| crystal | space group | system | method | remark | result |
|---|---|---|---|---|---|
| non-crystalline Ge–Te–S (15 at.% Ge, 61 at.% Te and 24 at.% S) | - | - | an ML model of a learned potential | - | mass per unit volume 4.77 g/cc |
| half-Heusler ZrRhSb | - | Sn incorporated on the Sb sublattice | ML-r2SCAN with HSE06 band edges | further charges may be stable | (0/−1) charge transition level above the VBM 0.00 eV |
| Ag2CdSiS4 | Pmn2_1 | S monovacancy | ML-HSE06 | further charges may be stable | (0/−1) charge transition level above the VBM 1.93 eV |
| non-crystalline Si–Se–S (15 at.% Si, 48 at.% Se and 37 at.% S) | - | - | ML-r2SCAN+D3 | a learned potential made the glass | predicted band gap excluding tail states 2.08 eV |